Properties predicted by machine learning for known or invented materials (not simulated directly):

Formula  Theory  Remark  Formation energy [eV/atom]
Si0.67La0.33O1.65N0.12 glass  ML-r2SCAN+rVV10  a learned potential made the glass  -3.12
glassy Co64Ni8Si8B20 (at.%)  ML-r2SCAN  a learned potential made the glass  -0.04